Estimated by a model fitted to DFT

Within ML-predicted r2SCAN+rVV10, P-3m1 Ba5Nb4O15 (0001) on a Fm-3m Na2Te (111) substrate is found to have a work of separation of 0.68 J/m2.
Fd-3m HfMo2 (100) on a Fd-3m YPt2 (100) substrate was studied in ML-predicted r2SCAN+rVV10, where its work of separation equals 5.11 J/m2.
Within ML-predicted r2SCAN+rVV10, R-3 CaSnO3 (10-14) on a Pnma LaGaO3 (001) substrate is found to have a work of separation of 2.02 J/m2.
Pm-3m HoHg (111) on a Cmcm ZrGe2 (021) substrate was studied in ML-predicted r2SCAN+rVV10, where its work of separation equals 2.38 J/m2.
Within ML-predicted r2SCAN+rVV10, I4/mmm In (001) on a Fm-3m Pd (110) substrate is found to have a work of separation of 3.6 J/m2.
Within ML-predicted r2SCAN+rVV10, Pa-3 RuTe2(110) on Fm-3m BaF2(110) is found to have a work of separation of 0.45 J/m2.
Within ML-predicted r2SCAN+rVV10, Re(0001) on BaF2(111) (fluorite structure) (remark: this method failed a lab check: a work of adhesion's change between two substrates) is found to have a work of separation of 0.67 J/m2.
Within ML-predicted r2SCAN+rVV10, P6_3/mmc PtSb (10-10) on a Fm-3m PbS (111) substrate (remark: this method failed a lab check: work of separation) is found to have a work of separation of 0.42 J/m2.
Within ML-predicted r2SCAN+rVV10, P-3m1 Ta2C (01-11) on an I222 Ag2BaSnSe4 (010) substrate (remark: this method failed a lab check: work of separation) is found to have a work of separation of 2.07 J/m2.
Within ML-predicted r2SCAN+rVV10, Fm-3m ScB12 (100) on a P4/mbm Hf3Ge2 (100) substrate is found to have a work of separation of 4.36 J/m2.
Within ML-predicted r2SCAN+rVV10, I4/m Nb4N5(001) on I-42m V3S(110) is found to have a work of separation of 2.41 J/m2.
I4_1/amd Mo2N (001) on a Pm-3m ScPt3 (110) substrate was studied in ML-predicted r2SCAN+rVV10, where its work of separation equals 3.72 J/m2.
Within ML-predicted r2SCAN+rVV10, Pa-3 PdSb2 (110) on a Pm-3m HfRu (110) substrate is found to have a work of separation of 2.97 J/m2.
P63/mmc Hf(10-11) on Pm-3m MgAu(110) was studied in ML-predicted r2SCAN+rVV10, where its work of separation equals 2.82 J/m2.
P6/mmm YCu5 (0001) on a Fm-3m Rh2P (111) substrate was studied in ML-predicted r2SCAN+rVV10, where its work of separation equals 3.02 J/m2.
Within ML-predicted r2SCAN+rVV10, Fm-3m Xe (110) on a Fm-3m BaF2 (110) substrate is found to have a work of separation of 0.16 J/m2.
Within ML-predicted r2SCAN+rVV10, Pm-3m AuZn(100) on P63/mmc V2AlC(10-10) is found to have a work of separation of 2.2 J/m2.
Within ML-predicted r2SCAN+rVV10, Cmcm Pd3S (001) on a Fm-3m TaN (100) substrate is found to have a work of separation of 2.3 J/m2.
Fm-3m Au (110) on a Pm-3m CsPbBr3 (100) substrate was studied in ML-predicted r2SCAN+rVV10 (remark: this method failed a lab check: work of separation), where its work of separation equals 0.74 J/m2.
Within ML-predicted r2SCAN+rVV10, P2_13 PtAl (110) on a R-3c Al2O3 (01-12) substrate (remark: this method failed a lab check: work of separation) is found to have a work of separation of 1.85 J/m2.
R-3m NaLuS2(10-14) on Cmc21 Bi2GeO5(100) was studied in ML-predicted r2SCAN+rVV10, where its work of separation equals 1.12 J/m2.
Fm-3m Al (110) on a P-3m1 TiSe2 (0001) substrate was studied in ML-predicted r2SCAN+rVV10, where its work of separation equals 0.87 J/m2.
Within ML-predicted r2SCAN+rVV10, P6_3/mmc Ta2AlC (0001) on a Fm-3m CdF2 (111) substrate (remark: this method failed a lab check: work of separation) is found to have a work of separation of 2.08 J/m2.
F-43m GaN(100) on C2/c GdNbO4(110) was studied in ML-predicted r2SCAN+rVV10, where its work of separation equals 1.84 J/m2.